Estimates, from a fitted model

Columns: ML-estimated Young modulus [GPa]; ML-estimated modulus of compression [GPa]
Zn2YCo3O7 = 152 153
Co0.93Ni0.07 = 211 183
Dy3Ni4P4 = 200 142
Zr6V4C7N3 = 394 235
NbCo14Br16 = 28.2 22.4
Fe5Co = 204 161
TiVN = 335 225
Ce2LiNiN2 = 127 103
AlB1.9C0.1 = 279 172
Ca0.01Y0.99CrO3 = 260 201
Ta0.8568V0.0952Si2 = 361 193
YbNi0.8Fe0.2 = 63 67
Fe0.86Ni0.14 = 180 147
MoTaSb = 193 169
Nb2SnN = 195 188
ZnH8C2Br2N4O2 = 19.3 15.2